At the ML-r²SCAN+rVV10 with HSE06 band edges level, interstitial Si in Tl2SiS3 [P-1] (in the growth that favours it most) (remark: further charges may be stable) shows a formation energy with Fermi level in mid gap of 2.30 eV.
At the ML-r2SCAN level, the (103) surface of SrHf15Zn9Sn8 [P4mm] shows a surface energy of 1.35 J/m².
At the ML-r2SCAN level, glassy Ti₁₅Si₂₀N₆₅ (remark: a learned potential made the glass) shows a formation energy of -1.19 eV/atom.
According to ML-r2SCAN, the strontium cadmium cobalt oxide SrCdCoO₃ [C2/m] (remark: without LO-TO splitting) has a top optical phonon of 577 cm⁻¹.